Machine-learning estimates, not calculations

crystal & method & W_sep [J m-2] \\
\hline
PtSb(10-11)/TiSi2(001) [Fddd] junction & surrogate r2SCAN+rVV10 & 3.14 \\
NiB(010)/Cu3Al(001) junction & surrogate r2SCAN+rVV10 & 2.75 \\